Estimates, from a fitted model

The ML-estimated band gap of Cs3Sc2I9 is generally given as 2.36 eV.

The ML-estimated band gap of K0.4Rb0.6CrP2S7 is generally given as 1.98 eV.

The ML-estimated band gap of EuSO4 is generally given as 3.83 eV.

The ML-estimated band gap of CeZn3P2.7As0.3 is generally given as 0.51 eV.

The ML-estimated band gap of FeCl1.95I0.05 is generally given as 3.81 eV.

The ML-estimated band gap of Cs2In3AgSe6 is generally given as 1.90 eV.

The ML-estimated band gap of Cs19Sr7Si4H19S19N4 is generally given as 3.26 eV.

The ML-estimated band gap of Zn0.9Ba0.1Se is generally given as 2.55 eV.